These calculated values have been blurred a little, so none is exact

approximate HSE06 predicts that a C_Al substitution beside carbon replacing an aluminum atom in alpha-Al2O3 (remark: C_Al–C_Al(-4) may not be converged) has an energy of the -2/-4 transition above the valence band top of 6.67 eV.